Surrogate-model predictions

- HoS(100) [Fm-3m] deposited on LaInO3(100) [Pnma]: ML-estimated r2SCAN+rVV10 (remark: this method failed a lab check: work of separation) work per unit area to separate the interface into two free surfaces 1.7 J m⁻²
- P63/mmc Ti3SiC2(10-12) on Fm-3m LaSe(100): ML-estimated r2SCAN+rVV10 work per unit area to separate the interface into two free surfaces 1.6 J m⁻²